| formula | method | remark | result |
|---|---|---|---|
| non-crystalline Si-Sr-Sc-O-N (cation ratio Si:Sr:Sc = 46:39:15, N/(N+O) = 0.19) | ML-r²SCAN | a learned potential made the glass | estimated gap with tail states 3.32 eV |
| non-crystalline Ge–Si–As–Se (42 at.% Ge, 4 at.% Si, 14 at.% As and 40 at.% Se) | ML-HSE | a learned potential made the glass | estimated gap without tail states 1.72 eV |